Surrogate-model predictions

ZnO (P63mc), migration of interstitial Co, wurtzite, charge 0 | ML-predicted HSE06 | hopping barrier for long-range diffusion: 0.53 eV
SrTiO3 (I4/mcm), F atom at an interstitial site carrying total charge -1, tetragonal | ML-r2SCAN | energy barrier for diffusion (excluding formation): 1.08 eV
zinc-blende ZnSe, diffusing Ni interstitials carrying total charge +2 | ML-r2SCAN | migration barrier: 0.55 eV
fluorite CaF2, Cr on interstitial sites [+2] | ML-r2SCAN | migration energy: 2.06 eV
Al2O3 (C2/m), migration of interstitial cadmium, θ-phase, charge 0 | estimated r2SCAN | migration energy: 0.6 eV
ZrO2 (P21/c), vanadium migration by the interstitial mechanism, monoclinic, charge +5 | ML-DFT-r2SCAN | migration barrier: 2.01 eV
GaP, Zr interstitial in charge state +4, zinc-blende | ML-predicted r2SCAN | hopping barrier for long-range diffusion: 2.3 eV
rhombohedral YOF, Ti(Y) diffusing via V(Y) in charge state -2 | ML-predicted r2SCAN | diffusion barrier: 3.14 eV
orthorhombic Si2N2O, B_i with charge +1 | ML-r2SCAN | migration barrier: 1.6 eV
garnet Y3Al5O12, As(i), q = -1 | ML-predicted r2SCAN | migration energy: 0.74 eV
BeO (P63mc), Mo interstitial, q = 0, wurtzite | ML-estimated r2SCAN | hopping barrier for long-range diffusion: 1.5 eV
AlN, interstitial Ge atoms [+2], wurtzite | ML-estimated r2SCAN | migration barrier: 1.06 eV
BAs (F-43m), interstitially diffusing H, q = +1, zinc-blende | ML-estimated HSE06 | energy barrier for diffusion (excluding formation): 0.77 eV
bixbyite In2O3, Cl_O bound to a nearest-neighbour O vacancy with charge +1 | surrogate r2SCAN | diffusion barrier: 2.65 eV
BN, Pd atom at an interstitial site in the +2 charge state, zinc-blende | estimated HSE06 | diffusion barrier: 2.06 eV
zinc-blende ZnTe, S_Te bound to a nearest-neighbour Te vacancy [+1] | surrogate r2SCAN | energy barrier for diffusion (excluding formation): 1.73 eV
SiO2, I_O–V_O complex [+1], α-quartz | ML-predicted r2SCAN | migration enthalpy: 4.71 eV
SnO2 (P42/mnm), Y hopping via vacancies, rutile, on Sn's site, paired with a vacancy of Sn, charge -5 | ML-predicted HSE06 | migration barrier: 2.65 eV
ZnS (F-43m), Al_Zn-V_Zn pair with charge -1, zinc-blende | surrogate r2SCAN | hopping barrier for long-range diffusion: 1.63 eV
SiC, Hf_i in charge state +2, 3C | ML-estimated r2SCAN | migration barrier: 1.93 eV
Ga2O3 (C2/m), interstitially diffusing P [-1], β-phase | ML-r2SCAN | diffusion barrier: 0.86 eV
Sc2O3 (Ia-3), hafnium migration by the interstitial mechanism, bixbyite, charge +4 | estimated HSE06 | long-range migration barrier: 2.17 eV
rutile GeO2, Sb(i), q = -1 | ML-r2SCAN | migration barrier: 1.01 eV
HfO2, As(O) diffusing via V(O) in the +1 charge state, polar orthorhombic | ML-r2SCAN | rate-limiting migration barrier: 2.04 eV